{"compound": "rhombohedral Cu2Ti13Si4", "space_group": "R-3m, rhombohedral", "system": "(10-17) surface", "method": "an ML model of the study of adsorption in HSE06 (starting from r2SCAN's structures)", "E_ads of OH (HSE06) [eV]": -2.59}
{"compound": "orthorhombic Cu2Al", "space_group": "Immm, orthorhombic", "system": "(110) surface", "method": "ML-r²SCAN", "*OH adsorption energy ΔE from r2SCAN [eV]": -0.92}
{"compound": "ScAl2", "space_group": "Fd-3m", "system": "(111) surface", "method": "ML-BEEF-vdW, on RPBE's structures", "adsorption energy ΔE_S calculated with the BEEF-vdW functional [eV]": -2.64}
{"compound": "orthorhombic Au3AlRu4", "space_group": "Pmmm, orthorhombic", "system": "(100) surface", "method": "ML-RPBE", "RPBE-calculated oxygen adsorption energy ΔE_O* [eV]": 1.08}
{"compound": "Pu2AgN", "space_group": "P63/mmc", "system": "(0001) surface", "method": "ML-r²SCAN", "r²SCAN ΔE_ads(N) [eV]": -1.76}
{"compound": "orthorhombic RhCu15Te15", "space_group": "Pmn21, orthorhombic", "system": "(110) surface", "method": "ML-RPBE", "RPBE-calculated oxygen adsorption energy ΔE_O* [eV]": 1.59}
{"compound": "FeCr3Se6", "space_group": "Fdd2", "system": "(010) surface", "method": "an ML model of the study of adsorption in HSE06 (starting from r2SCAN's structures)", "E_ads(H) from HSE06 [eV]": -0.04}
{"compound": "triclinic GaAu6Ge", "space_group": "P-1, triclinic", "system": "(001) surface", "method": "ML-r²SCAN", "*NH3 adsorption energy ΔE from r2SCAN [eV]": -0.73}